Estimates for ideal, clean interfaces

Q: What does estimated r²SCAN+rVV10 give for a hexagonal Nb<sub>5</sub>N<sub>6</sub>(0001)/hexagonal BaAgP(0001) stack (remark: this method failed a lab check: work of separation)?
A: The ideal work of separation is 1.77 J m⁻².

Q: What does estimated r²SCAN+rVV10 give for a B2 TiRe(100)/cubic K<sub>2</sub>O(110) stack (remark: this method failed a lab check: work of separation)?
A: The ideal work of separation is 2.05 J m⁻².

Task: estimate the estimated r²SCAN+rVV10 result for a delafossite PtCoO<sub>2</sub>(0001)/β-MoTe<sub>2</sub>(001) stack.
Answer: ideal work of separation 2.6 J m⁻²

Task: estimate the estimated r²SCAN+rVV10 result for a CrB-type TaB(010)/hexagonal Hf<sub>2</sub>S(10-10) stack.
Answer: ideal work of separation 3.68 J m⁻²

Q: What does estimated r²SCAN+rVV10 give for P63/mmc Ti3SiC2(0001) on P42/mnm IrO2(100)?
A: The ideal work of separation is 5.85 J m⁻².

Q: What does estimated r²SCAN+rVV10 give for a cubic AgBr(100)/orthorhombic CaNb<sub>2</sub>O<sub>4</sub>(100) stack?
A: The ideal work of separation is 1.05 J m⁻².

Q: What does estimated r²SCAN+rVV10 give for an orthorhombic FeB(001)/cubic YH<sub>2</sub>(110) stack?
A: The ideal work of separation is 1.85 J m⁻².

Task: estimate the estimated r²SCAN+rVV10 result for a trigonal Ti<sub>2</sub>O(10-10)/trigonal GeO<sub>2</sub>(10-10) stack (remark: this method failed a lab check: work of separation).
Answer: ideal work of separation 4.9 J m⁻²

Task: estimate the estimated r²SCAN+rVV10 result for Pnma CoB(001) on C2/c Ta6S(10-1).
Answer: ideal work of separation 4.55 J m⁻²

Q: What does estimated r²SCAN+rVV10 give for R-3m BaSiF6(11-20) on Fddd RuAl2(001)?
A: The ideal work of separation is 0.46 J m⁻².

Task: estimate the estimated r²SCAN+rVV10 result for a cubic BaMoO<sub>3</sub>(110)/orthorhombic Sr<sub>2</sub>Ta<sub>2</sub>O<sub>7</sub>(010) stack (remark: this method failed a lab check: work of separation).
Answer: ideal work of separation 1.1 J m⁻²

Task: estimate the estimated r²SCAN+rVV10 result for P63mc ZnO(0001)B on P-3m1 ZrSe2(0001).
Answer: ideal work of separation 0.59 J m⁻²